# Estimates from a network trained on simulations for known or invented materials (not calculations)

When MnO8SnTi2 in P21 is calculated with ML-r²SCAN+U, the vibrational free energy (600 K) is -19 meV/atom. When Au2In4Sr3 in C2/m is calculated with ML-r2SCAN, the lowest plasma frequency is 2.49 eV. We ran ML-vdW-DF-cx on Al2O7Sn4 in P-3 and found that its density is 4.82 g/cm³. We ran ML-r2SCAN on AsCa2In2Mg2O12P in P-1 and found that its cohesive energy is 5.08 eV/atom. When AsCdNi in P21/c is calculated with ML-r2SCAN, the reflectance (450 nm) is 49.0 %. We ran ML-r²SCAN+rVV10 on Ca2TiSnN4 in Pmn21 and found that its Young's modulus is 100 GPa. We ran ML-r²SCAN shifted to the HSE06 gap on C3S10Sr4 in P63/mmc and found that its refractive index at 589 nm (along c) is 2.16. We ran ML-r2SCAN on a (101) slab of Ga2N4SiZn in I-42m and found that its estimated gap at face is 1.12 eV.